Estimated by a model fitted to DFT

| Compound | Symmetry | System | Theory | Remark | Result |
|---|---|---|---|---|---|
| anatase TiO2 | I41/amd | Cl on O's site next to interstitial N | ML-estimated HSE06 | - | binding energy (energy cost of separating the pair) for (Cl_{O}–N_{i}) (q = 0) formed from Cl_{O} (q = +1) + N_{i} (q = -1) 0.16 eV |
| HfO2 | Pca21, orthorhombic | Fe–Ti complex (Fe_{Hf}–Ti_{Hf}) | estimated HSE06 | - | binding energy (energy cost of separating the pair) for Fermi energy at the conduction band edge -0.47 eV |
| Si | - | H–Li complex (H_{i}–Li_{i}) | ML-estimated HSE06 | - | binding energy (energy cost of separating the pair) for Fermi energy at mid-gap 0.64 eV |
| AlN | - | Cl–Mn complex (Cl_{N}–Mn_{Al}) | ML-HSE06 | - | binding energy (energy cost of separating the pair) for Fermi energy at mid-gap 1.72 eV |
| HfZrO4 | Pc, monoclinic | Ge–P complex (Ge_{Zr}–P_{Hf}), an ordered alloy | surrogate HSE06 | shallow levels aren't counted | ε(+/−) − E_v 4 eV |
| bixbyite In2O3 | Ia-3 | Na on In's site next to interstitial F | ML-estimated HSE06 | - | binding energy (energy cost of separating the pair) for (Na_{In}–F_{i}) (q = -1) formed from Na_{In} (q = -1) + F_{i} (q = 0) 1.02 eV |
| 4H-SiC | P63mc, hexagonal | complex of Si-site Na and Si-site vanadium | estimated HSE06 | shallow levels aren't counted | ε(0/−) − E_v 1.15 eV |
| m-ZrO2 | - | Re–Sr complex (Re_{Zr}–Sr_{Zr}) | estimated HSE06 | shallow levels aren't counted | ε(−/2−) − E_v 4.1 eV |
| ZrSiO4 | I41/amd, tetragonal | C–La complex (C_{Si}–La_{Si}) | ML-predicted HSE06 | shallow levels aren't counted | ε(+/0) − E_v 1.02 eV |
| α-Al2O3 | - | Fe–Sb complex (Fe_{Al}–Sb_{Al}) | ML-predicted HSE06 | - | binding energy (energy cost of separating the pair) for (Fe_{Al}–Sb_{Al}) (q = -1) formed from Fe_{Al} (q = -1) + Sb_{Al} (q = 0) 0.36 eV |
| InP | - | Re–Li complex (Re_{In}–Li_{i}) | estimated HSE06 | - | binding energy (energy cost of separating the pair) for (Re_{In}–Li_{i}) (q = +2) formed from Re_{In} (q = +1) + Li_{i} (q = +1) -0.25 eV |
| beta-Si3N4 | - | Mn–vacancy complex (Mn_{Si}–V_{N}) | ML-predicted HSE06 | shallow levels aren't counted | ε(2+/+) − E_v 0.62 eV |